Machine-learning estimates, not calculations

With ML-estimated HSE06, we obtain for N on C's site next to interstitial Be in 4H-SiC a binding energy of the complex formed via N_C(+1) + Be_i(+2) → N_C–Be_i(+3) of -1.11 eV.